Si-Zr-Al-O-N glass (cation ratio Si:Zr:Al = 71:22:7, N/(N+O) = 0.1) by ML-r2SCAN with HSE06's shift (remark: a learned potential made the glass; this method failed a lab check) -> estimated E_Tauc 4.98 eV
amorphous Hf61Ti20Zr19 oxide by ML-r2SCAN with HSE06's shift (remark: a learned potential made the glass; this method failed a lab check) -> estimated E_Tauc 4.36 eV
Ag–Pb–Te glass (62 at.% Ag, 35 at.% Pb and 3 at.% Te) by ML-r2SCAN with HSE06's shift (remark: a learned potential made the glass; this method failed a lab check) -> estimated E_Tauc 1.55 eV
PbYLiOx glass (Pb:Y:Li = 85:12:3) by ML-r2SCAN with HSE06's shift (remark: a learned potential made the glass; this method failed a lab check) -> estimated E_Tauc 2.60 eV
Al0.51Ca0.3Si0.19Ox glass by ML-r2SCAN with HSE06's shift (remark: a learned potential made the glass; this method failed a lab check) -> estimated E_Tauc 5.85 eV
amorphous Zn77Co14Nb9 oxide by ML-r2SCAN with HSE06's shift (remark: a learned potential made the glass; this method failed a lab check) -> estimated E_Tauc 3.07 eV
Nb0.66Hf0.34Ox glass by ML-r2SCAN with HSE06's shift (remark: a learned potential made the glass; this method failed a lab check) -> estimated E_Tauc 4.26 eV
In–As–S glass (34 at.% In, 10 at.% As and 56 at.% S) by ML-r2SCAN with HSE06's shift (remark: a learned potential made the glass; this method failed a lab check) -> estimated E_Tauc 1.67 eV
amorphous Ag12Te82S6 by ML-r2SCAN with HSE06's shift (remark: a learned potential made the glass; this method failed a lab check) -> estimated E_Tauc 0.34 eV
Al0.4Si0.38P0.22Ox glass by ML-r2SCAN with HSE06's shift (remark: a learned potential made the glass; this method failed a lab check) -> estimated E_Tauc 6.92 eV
amorphous As39Ge10Se51 by ML-r2SCAN with HSE06's shift (remark: a learned potential made the glass; this method failed a lab check) -> estimated E_Tauc 1.49 eV
amorphous Si52Al39Zr9 oxide by ML-r2SCAN with HSE06's shift (remark: a learned potential made the glass; this method failed a lab check) -> estimated E_Tauc 5.80 eV
amorphous As31Ge15Se54 by ML-r2SCAN with HSE06's shift (remark: a learned potential made the glass; this method failed a lab check) -> estimated E_Tauc 1.52 eV
Al-Si-O-N glass (cation ratio Al:Si = 51:49, N/(N+O) = 0.35) by ML-r2SCAN with HSE06's shift (remark: a learned potential made the glass; this method failed a lab check) -> estimated E_Tauc 5.26 eV
P0.74Ga0.26Ox glass by ML-r2SCAN with HSE06's shift (remark: a learned potential made the glass; this method failed a lab check) -> estimated E_Tauc 6.38 eV
Ta–Ge–As glass (31 at.% Ta, 52 at.% Ge and 17 at.% As) by ML-r2SCAN with HSE06's shift (remark: a learned potential made the glass; this method failed a lab check) -> estimated E_Tauc 1.79 eV
In–Te–Se glass (10 at.% In, 41 at.% Te and 49 at.% Se) by ML-r2SCAN with HSE06's shift (remark: a learned potential made the glass; this method failed a lab check) -> estimated E_Tauc 0.74 eV
Mg0.62Ta0.38Ox glass by ML-r2SCAN with HSE06's shift (remark: a learned potential made the glass; this method failed a lab check) -> estimated E_Tauc 5.02 eV
Zr0.65Nb0.19La0.16Ox glass by ML-r2SCAN with HSE06's shift (remark: a learned potential made the glass; this method failed a lab check) -> estimated E_Tauc 4.57 eV
Si-Al-O-N glass (cation ratio Si:Al = 62:38, N/(N+O) = 0.65) by ML-r2SCAN with HSE06's shift (remark: a learned potential made the glass; this method failed a lab check) -> estimated E_Tauc 4.87 eV
Ge–Sb–Se glass (14 at.% Ge, 30 at.% Sb and 56 at.% Se) by ML-r2SCAN with HSE06's shift (remark: a learned potential made the glass; this method failed a lab check) -> estimated E_Tauc 1.18 eV
Zn-Al-Y-O-N glass (cation ratio Zn:Al:Y = 78:12:10, N/(N+O) = 0.28) by ML-r2SCAN with HSE06's shift (remark: a learned potential made the glass; this method failed a lab check) -> estimated E_Tauc 2.40 eV
amorphous Ta54W31Bi15 oxide by ML-r2SCAN with HSE06's shift (remark: a learned potential made the glass; this method failed a lab check) -> estimated E_Tauc 4.10 eV
amorphous Si77Ta23 oxide by ML-r2SCAN with HSE06's shift (remark: a learned potential made the glass; this method failed a lab check) -> estimated E_Tauc 5.48 eV
Ge–As–Te–S glass (16 at.% Ge, 28 at.% As, 22 at.% Te and 34 at.% S) by ML-r2SCAN with HSE06's shift (remark: a learned potential made the glass; this method failed a lab check) -> estimated E_Tauc 1.13 eV
Ge–As–Te glass (17 at.% Ge, 47 at.% As and 36 at.% Te) by ML-r2SCAN with HSE06's shift (remark: a learned potential made the glass; this method failed a lab check) -> estimated E_Tauc 0.68 eV
amorphous As14Te51Se10S25 by ML-r2SCAN with HSE06's shift (remark: a learned potential made the glass; this method failed a lab check) -> estimated E_Tauc 0.75 eV
Ge–As–Se–S glass (25 at.% Ge, 19 at.% As, 28 at.% Se and 28 at.% S) by ML-r2SCAN with HSE06's shift (remark: a learned potential made the glass; this method failed a lab check) -> estimated E_Tauc 1.64 eV
TaTiOx glass (Ta:Ti = 82:18) by ML-r2SCAN with HSE06's shift (remark: a learned potential made the glass; this method failed a lab check) -> estimated E_Tauc 4.45 eV
Hf0.53P0.35B0.07Te0.05Ox glass by ML-r2SCAN with HSE06's shift (remark: a learned potential made the glass; this method failed a lab check) -> estimated E_Tauc 5.41 eV
Hf0.33Bi0.3W0.25Te0.12Ox glass by ML-r2SCAN with HSE06's shift (remark: a learned potential made the glass; this method failed a lab check) -> estimated E_Tauc 3.81 eV
Mg-Hf-B-O-N glass (cation ratio Mg:Hf:B = 73:18:9, N/(N+O) = 0.55) by ML-r2SCAN with HSE06's shift (remark: a learned potential made the glass; this method failed a lab check) -> estimated E_Tauc 3.32 eV